Approximate values from a learned model:

When CoLaO3 [Pnma, no. 62] (300 K) is calculated with ML-r2SCAN+U, the median lifetime (heat carriers) is 8 ps.